Machine-learning estimates, not calculations

cadmium metaarsenate (10-10)/tellurium dioxide (100) interface by ML-estimated r2SCAN+rVV10 => work per unit area to separate the interface into two free surfaces 0.55 J/m2
CuPd(110)/SnO2-terminated cubic perovskite-structured barium stannate (001) by ML-estimated r2SCAN+rVV10 (remark: this method failed a lab check: a work of adhesion's change between two substrates) => reversible work per unit area to separate the interface into two free surfaces 1.82 J/m2
Ni3Sn4(100)/chromium monoboride (021) interface by ML-estimated r2SCAN+rVV10 => work per unit area to separate the interface into two free surfaces 3.47 J/m2
SrNbO3(100)/Cr5B3(001) interface by ML-estimated r2SCAN+rVV10 => work per unit area to separate the interface into two free surfaces 3.02 J/m2
Rb2PtC2(10-10)/calcium metaantimonate (10-12) interface by ML-estimated r2SCAN+rVV10 => work per unit area to separate the interface into two free surfaces 0.76 J/m2
hexagonal cobalt(10-11)/palladium diantimonide (100) interface by ML-estimated r2SCAN+rVV10 => work per unit area to separate the interface into two free surfaces 2.25 J/m2
Pd7Se2(100)/disilicon dinitride oxide (100) interface by ML-estimated r2SCAN+rVV10 (remark: this method failed a lab check: work of separation) => work per unit area to separate the interface into two free surfaces 2.23 J/m2
calcium sulfide (100)/lanthanum fluorosulfide (101) interface by ML-estimated r2SCAN+rVV10 => work per unit area to separate the interface into two free surfaces 0.94 J/m2
iridium oxide (100)/hafnium germanate (112) interface by ML-estimated r2SCAN+rVV10 (remark: this method failed a lab check: work of separation) => work per unit area to separate the interface into two free surfaces 2.3 J/m2
Im-3m W(110) on I4/mmm PbF4(001) by ML-estimated r2SCAN+rVV10 (remark: this method failed a lab check: work of separation) => work per unit area to separate the interface into two free surfaces 4.51 J/m2
dimolybdenum carbide (010)/tantalum hemicarbide (10-10) interface by ML-estimated r2SCAN+rVV10 => work per unit area to separate the interface into two free surfaces 5.53 J/m2
osmium(10-10)/mercury polonide (100) interface by ML-estimated r2SCAN+rVV10 => work per unit area to separate the interface into two free surfaces 2.37 J/m2
indium nitride (10-10)/silicon diselenide (010) interface by ML-estimated r2SCAN+rVV10 => work per unit area to separate the interface into two free surfaces 0.36 J/m2
copper(111)/Ca-terminated orthorhombic perovskite-structured calcium titanate (010) by ML-estimated r2SCAN+rVV10 (remark: this method failed a lab check: a work of adhesion's change between two substrates) => reversible work per unit area to separate the interface into two free surfaces 0.89 J/m2
magnesium sulfide (100)/zinc metagermanate (0001) interface by ML-estimated r2SCAN+rVV10 => work per unit area to separate the interface into two free surfaces 0.61 J/m2
SrPd5(0001)/rhodium trifluoride (0001) interface by ML-estimated r2SCAN+rVV10 (remark: this method failed a lab check: work of separation) => work per unit area to separate the interface into two free surfaces 2.6 J/m2